Estimated by a model fitted to DFT

| Compound | Space group | System | Method | Pairing energy for neutral defects (isolated defects minus complex) [eV] |
|---|---|---|---|---|
| wurtzite ZnO | P63mc | Sc on Zn's site next to Ti on Zn's site | surrogate HSE06 hybrid DFT | -0.42 |